{"formula": "Y4SnGe2", "sg": "I-42d, tetragonal", "xc": "ML-r²SCAN", "α_s (opaque sample) [%]": 51}
{"formula": "ScTi3", "sg": "Pmmn, orthorhombic", "xc": "ML-r²SCAN", "average interband ε₂ between 800 and 2500 nm": 40}
{"formula": "HgInO2", "sg": "P-1", "xc": "ML-r²SCAN", "atomic volume [Å^3/atom]": 16}
{"formula": "RuN", "sg": "I41/amd", "xc": "ML-r²SCAN", "minimum plasma frequency [eV]": 2.9}